crystal & space group & system & functional & remark & result \\
\hline
amorphous Si0.93Y0.07O1.965 & - & - & ML-r2SCAN+rVV10 & a learned potential made the glass & Young's modulus 68 GPa \\
MgTa4Ru5 & P4/mmm & (113) surface & ML-r²SCAN & - & specific surface energy 2.45 J m-2 \\
PdTi7Sn16O48 & P2 & (110) surface & ML-r²SCAN & - & specific surface energy 1.30 J m-2 \\
Ba2LaTaO6 & P21/c & - & ML-r²SCAN & - & static dielectric constant ε0 38.9 \\